Estimates for ideal, clean interfaces

Compound	Theory	Remark	Work of separation [J/m²]
film of Co(0001) on YAlO3(001)	ML-predicted r²SCAN+rVV10	this method failed a lab check: a work of adhesion's change between two substrates	1.56
HfMo2(111) covered by Lu(0001)	ML-predicted r²SCAN+rVV10	-	4
film of Sr(001) on corundum-type Al2O3(0001)	ML-predicted r²SCAN+rVV10	this method failed a lab check: a work of adhesion's change between two substrates	1.66
Cu2CdGeTe4(103) covered by hexagonal MoS2(0001)	ML-predicted r²SCAN+rVV10	-	0.26